Estimated by a model fitted to DFT

Within surrogate r2SCAN+rVV10, orthorhombic Y$_{3}$Ge$_{5}$(001)/TaN(11-20) (P-62m) is found to have a work of separation of 1.7 J/m².

Within surrogate r2SCAN+rVV10, hexagonal MoP(10-11)/tetragonal NbRu(110) is found to have a work of separation of 4.4 J/m².

Within surrogate r2SCAN+rVV10, Pm-3m HfRu(110) on Pm-3m KTaO3(110) (remark: this method failed a lab check: work of separation) is found to have a work of separation of 2.2 J/m².

Within surrogate r2SCAN+rVV10, hexagonal LaZn$_{5}$(0001)/hexagonal NbSe$_{2}$(0001) is found to have a work of separation of 1.4 J/m².

Within surrogate r2SCAN+rVV10, I4/mcm Zr2Si(101) on P63/mmc WB2(0001) is found to have a work of separation of 4.2 J/m².

Within surrogate r2SCAN+rVV10, orthorhombic TiSi(210)/orthorhombic SrIn$_{2}$O$_{4}$(001) (remark: this method failed a lab check: work of separation) is found to have a work of separation of 1.5 J/m².

cubic Ni$_{3}$Si(111)/cubic Au(111) was studied in surrogate r2SCAN+rVV10, where its work of separation equals 3 J/m².

Al$_{3}$Sc(111) in contact with Y-terminated aluminium diboride-structured YB$_{2}$(11−21) was studied in surrogate r2SCAN+rVV10 (remark: this method has passed no lab check, and failed one on pairs that react), where its work of separation equals 1.8 J/m².

Within surrogate r2SCAN+rVV10, cubic Ir$_{2}$P(110)/cubic Co(100) is found to have a work of separation of 3.8 J/m².

Within surrogate r2SCAN+rVV10, tetragonal CuAl$_{2}$(110)/hexagonal LaGa$_{2}$(10-11) is found to have a work of separation of 2 J/m².

Within surrogate r2SCAN+rVV10, cubic ScPt$_{3}$(100)/tetragonal InGaP$_{2}$(100) [zincblende (110)] (remark: this method failed a lab check: work of separation) is found to have a work of separation of 2.8 J/m².

Within surrogate r2SCAN+rVV10, Pm-3m NbO(110) on P-43n Ag3PO4(110) (remark: this method failed a lab check: work of separation) is found to have a work of separation of 2.3 J/m².